{"formula": "GeS₇", "sg": "#160", "xc": "ML-r2SCAN", "predicted least direct gap [eV]": 1.83}
{"formula": "FeRuTe₄", "sg": "#10", "xc": "ML-r2SCAN", "predicted least direct gap [eV]": 0.88}
{"formula": "CsSr4LuAs4", "sg": "P-3", "xc": "ML-r2SCAN", "predicted least direct gap [eV]": 1.37}
{"formula": "Ra2BiV2O7(PO4)", "sg": "P21/c", "xc": "ML-r2SCAN", "predicted least direct gap [eV]": 3.50}
{"formula": "Al₂PoSe₄", "sg": "#87", "xc": "ML-HSE06", "predicted least direct gap [eV]": 2.68}
{"formula": "CaSnS₂", "sg": "#166", "xc": "ML-r²SCAN+rVV10", "predicted least direct gap [eV]": 1.56}
{"formula": "Sb₂OSe₂", "sg": "#12", "xc": "ML-r²SCAN+rVV10", "predicted least direct gap [eV]": 1.21}
{"formula": "CdMnFe₄O₈", "sg": "#216", "xc": "ML-r²SCAN+U", "predicted least direct gap [eV]": 1.45}
{"formula": "Cs₃PaSn₂Te₆", "sg": "#2", "xc": "ML-r²SCAN+rVV10", "predicted least direct gap [eV]": 1.02}
{"formula": "La₂VO(TaO₄)₂", "sg": "#9", "xc": "ML-HSE06", "predicted least direct gap [eV]": 2.11}
{"formula": "Nd₄Zr₃O₁₂", "sg": "#146", "xc": "ML-HSE06", "remark": "4f levels left out", "predicted least direct gap [eV]": 5.74}
{"formula": "Ca₃Ge₂Sb₄", "sg": "#9", "xc": "ML-r²SCANh", "predicted least direct gap [eV]": 1.05}